# Output of a DFT surrogate (not calculations)

With ML-r2SCAN, we obtain for the interface between crystalline ScZr and amorphous SiO₂ (remark: a learned potential made the glass; this method failed a lab check) a metal gate effective work function of 3.40 eV.

With ML-r2SCAN, we obtain for crystalline Mo3WN4 on amorphous HfO2 with 7 O/nm² between them (remark: a learned potential made the glass; this method failed a lab check) a metal gate effective work function of 5.35 eV.

With ML-r2SCAN, we obtain for the interface between W₃Ga and amorphous Al₂O₃ (remark: a learned potential made the glass; this method failed a lab check) a metal gate effective work function of 4.14 eV.

With ML-r2SCAN, we obtain for Zr3Sr on amorphous Al2O3 (remark: a learned potential made the glass; this method failed a lab check) a metal gate effective work function of 3.26 eV.

Calculations on the interface between AgSi and amorphous SiO₂ with ML-r2SCAN (remark: a learned potential made the glass; this method failed a lab check) yield a metal gate effective work function of 4.08 eV.

Calculations on crystalline Ta3NbN4 on amorphous HfO2 with 7 O/nm² between them with ML-r2SCAN (remark: a learned potential made the glass; this method failed a lab check) yield a metal gate effective work function of 5.18 eV.

With ML-r2SCAN, we obtain for the interface between crystalline Nb₃Re and amorphous HfO₂, with 7 O/nm² at the interface (remark: a learned potential made the glass; this method failed a lab check) a metal gate effective work function of 4.16 eV.

With ML-r2SCAN, we obtain for the interface between Ag₃V and amorphous ZrO₂ (remark: a learned potential made the glass; this method failed a lab check) a metal gate effective work function of 4.02 eV.

With ML-r2SCAN, we obtain for the interface between largely disordered MgRu and amorphous HfO₂, with 2 O/nm² at the interface (remark: a learned potential made the glass; this method failed a lab check) a metal gate effective work function of 3.84 eV.

With ML-r2SCAN, we obtain for PdTi on amorphous HfO2 with 7 O/nm² between them (remark: a learned potential made the glass; this method failed a lab check) a metal gate effective work function of 4.05 eV.

With ML-r2SCAN, we obtain for the interface between crystalline TiZrC₂ and amorphous HfO₂ (remark: a learned potential made the glass; this method failed a lab check) a metal gate effective work function of 4.69 eV.

With ML-r2SCAN, we obtain for the interface between Al₃Pb and amorphous Al₂O₃, with 4.5 O/nm² at the interface (remark: a learned potential made the glass; this method failed a lab check) a metal gate effective work function of 3.65 eV.

With ML-r2SCAN, we obtain for the interface between Cu₃Al and amorphous HfO₂, with 4.5 O/nm² at the interface (remark: a learned potential made the glass; this method failed a lab check) a metal gate effective work function of 4.36 eV.

With ML-r2SCAN, we obtain for Zn3Y on amorphous Al2O3 (remark: a learned potential made the glass; this method failed a lab check) a metal gate effective work function of 3.53 eV.

Calculations on the interface between crystalline Pt₃W and amorphous HfSiO₄ with ML-r2SCAN (remark: a learned potential made the glass; this method failed a lab check) yield a metal gate effective work function of 5.19 eV.

Calculations on Al3Ca on amorphous ZrO2 with 2 O/nm² between them with ML-r2SCAN (remark: a learned potential made the glass; this method failed a lab check) yield a metal gate effective work function of 3.58 eV.